Q: What does ML-r2SCAN shifted to the HSE06 gap give for AgKS in Pnma, #62?
A: The predicted absorption threshold measured from the band-gap energy is 0.292 eV.

Q: What does ML-r2SCAN shifted to the HSE06 gap give for Cs2MgAuAs in Cmcm, #63?
A: The predicted absorption threshold measured from the band-gap energy is 0.241 eV.